# Approximate values from a learned model for materials that may not exist (not first-principles results)

A vacancy on the copper sublattice (V_Cu) in BaCu2GeS4 (P3_221, No. 154) was studied in ML-r2SCAN with HSE06 band edges (remark: further charges may be stable), where its acceptor ionization energy (0/-) equals 0.13 eV.